The room-temperature ML-estimated stiffness coefficient C11 for cesium hexabromoselenate is approximately 19 GPa.

RT ML-estimated stiffness coefficient C11 of Al0.8Co6.32W0.836Nb0.044: 254 GPa

OK so Ni4CeGe has an ML-estimated elastic stiffness c_11 of 184 GPa.